Estimates for ideal, clean interfaces

At the surrogate r2SCAN+rVV10 level, the MoP (10-11)/MgB₂ (10-11) interface shows a work per unit area to separate the interface into two free surfaces of 2.99 J/m^2.
According to surrogate r2SCAN+rVV10, a film of Sr (111) on Mo-terminated Mo₃Si (110) (A15 structure) (remark: this method has passed no lab check, and failed one on pairs that react) has a reversible work per unit area to separate the interface into two free surfaces of 2.26 J/m^2.
At the surrogate r2SCAN+rVV10 level, the NiS (02-21)/V₃Ge (110) interface shows a work per unit area to separate the interface into two free surfaces of 4.39 J/m^2.
At the surrogate r2SCAN+rVV10 level, the TaIrTe₄ (001)/VTc (111) interface shows a work per unit area to separate the interface into two free surfaces of 1.81 J/m^2.
At the surrogate r2SCAN+rVV10 level, the ZrB₂ (0001)/SrCaGe (001) interface (remark: this method failed a lab check: work of separation) shows a work per unit area to separate the interface into two free surfaces of 2.29 J/m^2.
According to surrogate r2SCAN+rVV10, the ZrN (100)/Y₂C (0001) interface has a work per unit area to separate the interface into two free surfaces of 1.72 J/m^2.
According to surrogate r2SCAN+rVV10, the Nb₃Te (111)/tetragonal PbTiO₃ (100) interface (remark: this method failed a lab check: work of separation) has a work per unit area to separate the interface into two free surfaces of 2.37 J/m^2.
According to surrogate r2SCAN+rVV10, a film of Cr (110) on TiSi (110) (FeB structure) (remark: this method has passed no lab check, and failed one on pairs that react) has a reversible work per unit area to separate the interface into two free surfaces of 3.57 J/m^2.